Estimated by a model fitted to DFT

β-Si3N4, arsenic substituting for silicon paired with hafnium in place of one silicon atom by ML-HSE06 -> binding energy of the neutral pair 0.49 eV
wurtzite ZnO, Ga_O substitution next to Si replacing a Zn atom by ML-estimated HSE06 -> binding energy (positive if they attract) (Ga_O(-1) + Si_Zn(+2) → Ga_O–Si_Zn(+1)) 1.75 eV